Near room temperature, the ML-estimated elastic constant C33 of CaIF is 9.6 GPa.